Estimated by a model fitted to DFT

Compound	Symmetry	System	Functional	Binding energy for Mo_Zr(0) + Zr_i(+3) → Mo_Zr–Zr_i(+3) [eV]
monoclinic ZrO2	P21/c	Mo_Zr-Zr_i pair	surrogate HSE06	0.81